Within ML-HSE06 hybrid DFT, Pm incorporated on the Mg sublattice in Cu₂MgSSiTe₃ (space group Cm) (remark: further charges may be stable; 4f levels left out) is found to have a (+/0) thermodynamic transition level below the conduction band edge of 0.29 eV.
Within ML-r2SCAN with HSE06 band edges, Si incorporated on the Ga sublattice in Ba₂Ga₆O₁₁ (space group Pnnm) (remark: further charges may be stable) is found to have a (+/0) thermodynamic transition level below the conduction band edge of 0.00 eV.
The K self-interstitial in AgAlH₆K₂ (space group R-3m) was studied in ML-HSE06 hybrid DFT (remark: further charges may be stable), where its (+/0) thermodynamic transition level below the conduction band edge equals 0.07 eV.
Sn on In's site in Na3Tm2InSe6 (space group C2/m) was studied in ML-HSE06 hybrid DFT (remark: further charges may be stable; 4f levels left out), where its (+/0) thermodynamic transition level below the conduction band edge equals 1.06 eV.
Within ML-r2SCAN with HSE06 band edges, S incorporated on the O sublattice in strontium peroxide (space group C2/c) (remark: further charges may be stable) is found to have a (+/0) thermodynamic transition level below the conduction band edge of 4.11 eV.
Nd incorporated on the Sr sublattice in BiHMgSr (space group P4/nmm) was studied in ML-HSE06 hybrid DFT (remark: further charges may be stable; 4f levels left out), where its (+/0) thermodynamic transition level below the conduction band edge equals 0.02 eV.
C on P's site in Zn7P10 (space group Fdd2) was studied in ML-HSE06 hybrid DFT (remark: further charges may be stable), where its (+/0) thermodynamic transition level below the conduction band edge equals 1.73 eV.
Fe incorporated on the Na sublattice in MoNa₄Se₅ (space group P-1) was studied in ML-HSE06 hybrid DFT (remark: further charges may be stable), where its (+/0) thermodynamic transition level below the conduction band edge equals 0.25 eV.